Rough figures, taken from calculations and perturbed at random

- hexagonal BN, N–N complex (NB–NB): approximate HSE06 hybrid DFT binding energy for N_{B}⁺ + N_{B}⁺ ⇌ (N_{B}-N_{B})²⁺ (energy cost of separating the pair) -0.94 eV
- alpha-quartz SiO₂, vacancy–Li complex (Va_{Si}–Liᵢ): approximate HSE06 hybrid DFT (remark: the host may rearrange around v_Si–Li_i(0); the host may rearrange around v_Si–Li_i(-1)) transition level ε(-/0) measured from the VBM 2.98 eV
- zinc-blende GaAs [F-43m], C on As's site next to Cu on Ga's site: approximate HSE06 hybrid DFT (remark: C_As–Cu_Ga(0) may not be converged) transition level ε(-/0) measured from the VBM 0.28 eV
- monoclinic ZrO₂, Sc–F complex (Sc_{Zr}–Fᵢ): approximate HSE06 hybrid DFT (remark: Sc_Zr–F_i can rearrange into a lower defect; F_i can rearrange into a lower defect) binding energy for Sc_{Zr}⁻ + Fᵢ⁻ ⇌ (Sc_{Zr}-Fᵢ)²⁻ (energy cost of separating the pair) 0.17 eV
- cuprite Cu₂O [Pn-3m], interstitial F (Fᵢ) diffusion, -1 charge state: approximate r2SCAN meta-GGA (remark: The lowest form's or the saddle's largest moves, in the smaller cell and then in HSE06, add up to over 0.8 Å, so HSE06's value is less sure) migration barrier in all three dimensions 0.54 eV
- zinc-blende InP [F-43m], P on In's site next to S on P's site: approximate HSE06 hybrid DFT binding energy for neutral defects (energy cost of separating the pair) 1.65 eV
- 4H-SiC, C–Ge complex (CSi–GeSi): approximate HSE06 hybrid DFT binding energy for C_{Si}⁰ + Ge_{Si}⁰ ⇌ (C_{Si}-Ge_{Si})⁰ (energy cost of separating the pair) -0.14 eV
- GaP, Si–vacancy complex (SiGa–VP): approximate HSE06 hybrid DFT (remark: Si_Ga–v_P can rearrange into a lower defect) transition level ε(0/2+) measured from the VBM 1.01 eV